Surrogate-model predictions for possibly hypothetical materials (not simulated directly)

Formula, Symmetry, Case, Theory, Remark, Result
Fe5Ga3C, P63/mcm, -, ML-r²SCAN, -, formation energy 0.01 eV atom⁻¹
Na2CaY2GeTe7, P1, -, ML-r²SCAN, -, shear modulus μ 12.8 GPa
PbGa2O4, Ama2, -, "ML-HSE06 with spin-orbit coupling where it matters, over all directions", -, electron effective mass m* 1.08 m_e
Na2CuSbS3, P21/c, -, ML-r2SCANh, -, ε_inf 5.56
BiIn2GaS6, P21/m, -, ML-r2SCAN+rVV10, -, predicted energy gap 2.20 eV
Y2Zn4PdIn3, P-4m2, -, ML-r²SCAN, -, bare plasma frequency ωpl 4.90 eV
Si3Ge channel with an a-Cd0.9Sm0.1O1.05 dielectric, -, -, ML-r2SCAN with hybrid band edges, a learned potential made the glass; this method failed a lab check; 4f levels left out, band offset CBM(insulator) − CBM(semiconductor) -1.10 eV
Pt4Cu3Zn(112) slab, I4/mmm, -, ML-RPBE, -, energy of adsorption of OH (GGA-RPBE) 0.38 eV
amorphous La31Ti31Ta29W9 oxide, -, -, ML-r2SCAN+rVV10, a learned potential made the glass, formation energy per atom -3.30 eV atom⁻¹
"Co–Al–W metallic glass (78 at.% Co, 17 at.% Al and 5 at.% W)", -, -, ML-r²SCAN, a learned potential made the glass, formation energy per atom 0.03 eV atom⁻¹
Sc2CoB6, Pbam, "neutral missing B atom, under boron-rich conditions", ML-r²SCAN, -, E_f 2.18 eV
La2Ta3Mo2W4AuO24, Cmmm, -, ML-r2SCAN+U, -, electron effective mass m* 1.20 m_e
Zr4CuSi4Ge2Rh4(130) slab, Immm, -, ML-RPBE, -, energy of adsorption of CO (GGA-RPBE) -1.48 eV
"P-43m Cu3NbS4(110) on Fm-3m SrF2(110), fit 2", -, -, ML-r2SCAN+rVV10 with HSE06 band edges, -, band offset VBM(film) − VBM(substrate) 4.20 eV
NaCaAlTeO6, P21, "(10-2) surface, from the bulk band edges", ML-r²SCAN, -, E_vac − E_VBM 5.97 eV
YNb3N4, Cmmm, -, ML-r²SCAN, -, shear modulus μ 156 GPa